Estimated by a model fitted to DFT

Q: What does ML-HSE06 give for one Cu atom in an interstitial position paired with one Pd atom in place of a host Si atom at nearest-neighbour distance in silicon?
A: The complex binding energy for total charge +1 is 0.5 eV.

Q: What does ML-estimated HSE06 give for the first-neighbour pair formed by C occupying one O site and Be occupying one Zr site in monoclinic ZrO2 (remark: shallow levels aren't counted)?
A: The +2/0 level, VBM-referenced is 3.57 eV.

Task: estimate the ML-HSE06 result for Pd on Ge's site next to Pd on Ge's site in diamond-cubic Ge (Fd-3m) (remark: shallow levels aren't counted).
Answer: -1/-2 charge-state transition energy above the VBM 0.57 eV

Task: estimate the surrogate HSE06 result for Sr occupying one Ga site in the first coordination shell of the S_N substitutional defect in wurtzite GaN.
Answer: binding energy with the Fermi level at mid-gap 0.39 eV

Task: estimate the ML-HSE06 result for the 1NN complex of C occupying one O site with one B atom in place of a host Al atom in rhombohedral LaAlO3.
Answer: complex binding energy for total charge -1 0.69 eV

Q: What does estimated HSE06 give for interstitial Si diffusion in HfO2 (P21/c) (monoclinic, charge +2)?
A: The migration barrier is 2.75 eV.

Task: estimate the estimated HSE06 result for a complex of boron in place of one carbon atom and interstitial copper in 3C-SiC (F-43m).
Answer: binding energy (attraction positive) for B_C(0) + Cu_i(+1) → B_C–Cu_i(+1) 0.87 eV

Task: estimate the estimated HSE result for a complex of vanadium at an interstitial site and carbon at an interstitial site in GaAs (gallium(III) arsenide) (remark: shallow levels aren't counted).
Answer: transition level above valence band (+2/+1) 0.02 eV